Estimates, from a fitted model

Table. ML-estimated bulk modulus [GPa].
intermetallic Gd₀.₂Co₀.₈Mn₂: 124
LaMn₀.₄₂Ga₀.₅₈O₃ (lanthanum manganese gallium oxide): 161
NaLaGe₃O₈: 88
Cu₁.₇₂Ni₀.₂₈O (copper nickel oxide): 118
AgInTe1.9S0.1: 36.1
Hf3SiC2: 197
intermetallic Fe₀.₃₉Mn₀.₆₁: 122
cadmium peroxide (CdO₂): 131
diphosphorus trisulfide (P₂S₃): 13.7
Y₀.₇₃Zr₀.₃F₃.₂₇ (yttrium zirconium fluoride): 79
TlO2: 146
B0.67C0.7N0.3: 271
Rb0.1Na0.9Fe4Sb12: 88
Cs₀.₈₃Fe₁.₇₂Se₁.₈Sb₀.₂: 25.8
YbTa₃Nb₂Cr₄O₂₀: 180
Al₆Se (aluminum selenide): 69
Pr₂Ge₂O₇ (space group Fd3̄m): 209
LaCu₃Si₂ (lanthanum copper silicide): 107
Rb3AlH6: 16.8
Si12Ni19: 187
Y₂Br₃N: 29.7
YRu₄O₁₂ (yttrium ruthenium oxide): 160
Li2S3C: 17.8
germanium carbide (GeC): 198
intermetallic YRu₄Bi₁₂: 80
Mn(CW)₂: 318
ZnO₀.₈N₀.₂: 135
PdAs3: 102
EuGe6: 64
Gd0.97Ce0.03: 37.4
intermetallic Zr₃Bi₂: 94
Bi₃Se (bismuth selenide): 43.5